Values estimated by a neural network (not calculations):

Compound & Symmetry & Theory & Mean linear thermal expansion at 300 K by r2SCAN [10⁻⁶/K] \\
\hline
ordered Cs$_{1.5}$Na$_{1.5}$Bi & P$\bar{3}$m1 & ML-r2SCAN+rVV10, quasi-harmonic to first order & 35.5 \\